1. Ag(001) on Pd2Si(11−21) (Fe2P structure): ML-r2SCAN+rVV10 (remark: this method failed a lab check) interface separation energy 2.3 J m-2
2. Mo(110)/C(001) (diamond type): ML-r2SCAN+rVV10 (remark: this method failed a lab check) interface separation energy 4.4 J m-2
3. CuPd(110)/C40-type NbSi2(11−21): ML-r2SCAN+rVV10 (remark: this method failed a lab check) interface separation energy 3.8 J m-2
4. Bi(0001)/rutile-type RuO2(110): ML-r2SCAN+rVV10 (remark: this method failed a lab check) interface separation energy 1.1 J m-2
5. Ru(0001)/N-ended ε-Fe2N-type Ta2N(11−21): ML-r2SCAN+rVV10 (remark: this method failed a lab check) interface separation energy 3.5 J m-2
6. AgMg(110) on Ca-ended CaSnO3(010) (orthorhombic perovskite structure): ML-r2SCAN+rVV10 (remark: this method failed a lab check) interface separation energy 0.9 J m-2
7. Cu3Au(111)/matlockite-type LaOCl(001): ML-r2SCAN+rVV10 (remark: this method failed a lab check) interface separation energy 0.4 J m-2
8. Pd(111)/Ga-ended 211 MAX-type Ti2GaC(0001): ML-r2SCAN+rVV10 (remark: this method failed a lab check) interface separation energy 4.2 J m-2
9. Pt3Sn(111) on B-ended TiB2(0001) (aluminium diboride structure): ML-r2SCAN+rVV10 (remark: this method failed a lab check) interface separation energy 3.4 J m-2
10. Ni(111)/rock salt-type VN(001): ML-r2SCAN+rVV10 (remark: this method failed a lab check) interface separation energy 2.6 J m-2
11. Cu3Au(111) on TiB(101) (FeB structure): ML-r2SCAN+rVV10 (remark: this method failed a lab check) interface separation energy 3.2 J m-2
12. Cd(0001)/B-ended aluminium diboride-type ZrB2(0001): ML-r2SCAN+rVV10 (remark: this method failed a lab check) interface separation energy 2.3 J m-2
13. Cu(001)/Ti-ended 312 MAX-type Ti3AlC2(0001): ML-r2SCAN+rVV10 (remark: this method failed a lab check) interface separation energy 4.2 J m-2
14. Bi(0001) on ScN(001) (rock salt structure): ML-r2SCAN+rVV10 (remark: this method failed a lab check) interface separation energy 0.5 J m-2
15. Ca(111)/wolframite-type InTaO4(010): ML-r2SCAN+rVV10 (remark: this method failed a lab check) interface separation energy 2.4 J m-2
16. Cd(0001) on Mo-ended Mo3Si(001) (A15 structure): ML-r2SCAN+rVV10 (remark: this method failed a lab check) interface separation energy 2.2 J m-2
17. Zn(0001)/B-ended aluminium diboride-type HfB2(0001): ML-r2SCAN+rVV10 (remark: this method failed a lab check) interface separation energy 2.4 J m-2
18. NiAl(110)/Sr-ended orthorhombic perovskite-type SrZrO3(010): ML-r2SCAN+rVV10 (remark: this method failed a lab check) interface separation energy 1.1 J m-2
19. Na(110)/rock salt-type NaF(001): ML-r2SCAN+rVV10 (remark: this method failed a lab check) interface separation energy 0.2 J m-2
20. Ce(111) on TiSi(110) (FeB structure): ML-r2SCAN+rVV10 (remark: this method failed a lab check) interface separation energy 2.7 J m-2
21. Ga(010)/antifluorite-type Li2O(111): ML-r2SCAN+rVV10 (remark: this method failed a lab check) interface separation energy 0.4 J m-2
22. W(110)/CrB-type TaB(101): ML-r2SCAN+rVV10 (remark: this method failed a lab check) interface separation energy 5.1 J m-2
23. RuAl(110)/lithium niobate-type LiNbO3(11−20): ML-r2SCAN+rVV10 (remark: this method failed a lab check) interface separation energy 1.5 J m-2
24. Tl(0001) on HfO2(−111) (baddeleyite structure): ML-r2SCAN+rVV10 (remark: this method failed a lab check) interface separation energy 0.5 J m-2
25. CuAu(101) on LaAlO3(10−14) (rhombohedral perovskite structure): ML-r2SCAN+rVV10 (remark: this method failed a lab check) interface separation energy 1.0 J m-2
26. Ag(001)/scheelite-type SrMoO4(001): ML-r2SCAN+rVV10 (remark: this method failed a lab check) interface separation energy 0.5 J m-2
27. Cr(110)/Mo-ended A15-type Mo3Si(110): ML-r2SCAN+rVV10 (remark: this method failed a lab check) interface separation energy 4.3 J m-2
28. Ba(110) on MgF2(110) (rutile structure): ML-r2SCAN+rVV10 (remark: this method failed a lab check) interface separation energy 0.7 J m-2
29. Rh(111)/ThH2-type Pt2Si(112): ML-r2SCAN+rVV10 (remark: this method failed a lab check) interface separation energy 3.9 J m-2
30. Ca(111) on WO3(010) (monoclinic tungsten trioxide structure): ML-r2SCAN+rVV10 (remark: this method failed a lab check) interface separation energy 3.4 J m-2
31. Sc(0001) on LiTaO3(10−10) (lithium niobate structure): ML-r2SCAN+rVV10 (remark: this method failed a lab check) interface separation energy 2.5 J m-2
32. W(110)/Ca-ended orthorhombic perovskite-type CaSnO3(010): ML-r2SCAN+rVV10 (remark: this method failed a lab check) interface separation energy 1.4 J m-2